Machine-learning estimates, not calculations

With surrogate r2SCAN+rVV10, we obtain for R-3m PtCoO2(0001) on I4/mcm Nb5Si3(101) a work of separation of 6.3 J/m².
Calculations on Pnnm Ti2Se(010) on P63/mmc NbSe2(0001) with surrogate r2SCAN+rVV10 yield a work of separation of 1.95 J/m².
With surrogate r2SCAN+rVV10, we obtain for CaTiO<sub>3</sub>(010) on MoO<sub>3</sub>(100) a work of separation of 0.74 J/m².
Calculations on Sc<sub>3</sub>InN(110) on TaB(001) with surrogate r2SCAN+rVV10 yield a work of separation of 2.97 J/m².
Calculations on P63/mmc Ta2AlC(0001) on Pnma Ni3B(011) with surrogate r2SCAN+rVV10 yield a work of separation of 5.46 J/m².
Calculations on Ag<sub>3</sub>Sn(001) on Ca<sub>2</sub>Si(100) with surrogate r2SCAN+rVV10 (remark: this method failed a lab check: work of separation) yield a work of separation of 1.37 J/m².
Calculations on LuS(100) on trigonal La<sub>2</sub>O<sub>3</sub>(01-11) with surrogate r2SCAN+rVV10 (remark: this method failed a lab check: work of separation) yield a work of separation of 1.19 J/m².
With surrogate r2SCAN+rVV10, we obtain for Fd-3m TiW(110) [bcc (110)] on I4/mcm Zr2Ni(110) a work of separation of 3.77 J/m².
Calculations on P-3m1 Ag2F(10-10) on I4/mmm In(110) with surrogate r2SCAN+rVV10 yield a work of separation of 1.5 J/m².
With surrogate r2SCAN+rVV10, we obtain for LiGa(110) on CaS(100) (remark: this method failed a lab check: work of separation) a work of separation of 0.52 J/m².
Calculations on AlB<sub>2</sub>(10-12) on Co<sub>2</sub>MnSn(100) with surrogate r2SCAN+rVV10 yield a work of separation of 4.31 J/m².
With surrogate r2SCAN+rVV10, we obtain for TiAl(101) on Co<sub>2</sub>Si(001) a work of separation of 4.23 J/m².
Calculations on F-43m AlP(100) on F-43m GaAs(110) with surrogate r2SCAN+rVV10 yield a work of separation of 1.03 J/m².
Calculations on NbGa<sub>3</sub>(001) on tetragonal PbTiO<sub>3</sub>(210) with surrogate r2SCAN+rVV10 (remark: this method failed a lab check: work of separation) yield a work of separation of 1.61 J/m².
With surrogate r2SCAN+rVV10, we obtain for FePt(001) on CsCl(100) (remark: this method failed a lab check: work of separation) a work of separation of 0.74 J/m².
Calculations on the Ca(111)/TiAl-terminated Ti<sub>3</sub>AlN(111) interface with surrogate r2SCAN+rVV10 (remark: this method has passed no lab check, and failed one on pairs that react) yield a work of separation of 2.05 J/m².